Estimates, from a fitted model

Columns: ML-estimated formation enthalpy [eV/atom]; ML-estimated atomic volume Ω [Å³]; ML-estimated bulk modulus [GPa]
OsBi2 0.20, 24.4, 94
K2CsErSbAs -0.81, 37.2, 20.1
Zr2AlGe -0.78, 19.27, 113
K0.06Tl2.94AgTe2 (P21/c) -0.27, 30.3, 27.1
LiIO2F2 -1.52, 13.74, 26.4
CuPd2 -0.08, 13.85, 173
SnBiI4Cl3 -0.65, 38.0, 12.5
DyS2 (P6/mmm) -1.96, 19.81, 89
NaBiH2CO5 -1.41, 11.61, 40.8
trigonal Ta2W (P-3m1) -0.06, 17.29, 229
AlBrO -2.54, 18.42, 36.7
TaH2 (tantalum dihydride) -0.16, 7.77, 185
Li3TbXe -0.27, 26.7, 18.2
Cr2Si2O7 -2.74, 10.23, 157
Li2Y2GeTe2Se10 -0.94, 25.1, 34.4
Cu3P5 -0.18, 16.17, 92
Ag2CS3 -0.03, 19.48, 31.5
Cs2ZrI6 (Fm-3m) -1.47, 43.9, 11.3
Na4MnO3 -1.66, 14.60, 54
KSbCl6 -1.24, 29.1, 9.8
tetragonal ScO2 (scandium dioxide) (P4_2/mnm) -3.30, 10.81, 195
Ga2C3 0.24, 12.82, 101
cubic PrSn2 (Fd-3m) -0.72, 27.5, 57
NaH2ClO -1.46, 13.69, 22.6
Co2PdSe2 -0.32, 15.72, 96
La2Mn3Te2O13 -2.29, 12.62, 129
Cs2MoBr6 -1.39, 34.0, 12.2
Hf2VAu3 -0.46, 17.78, 164
NaInF4 -2.87, 12.60, 63
TaPt -0.65, 16.00, 263
Sc2Rh -0.73, 19.59, 97
Fe8Se9 -0.34, 18.82, 31.4